Machine-learning estimates for known or invented materials.

Within ML-r²SCAN, monoclinic Pd3AuSn (space group No. 15) is found to have an ω_p of 5.88 eV.
Within ML-r²SCAN, a-Ga0.75Sr0.25O0.75N0.42 (remark: a learned potential made the glass) is found to have a form. energy of -1.84 eV/atom.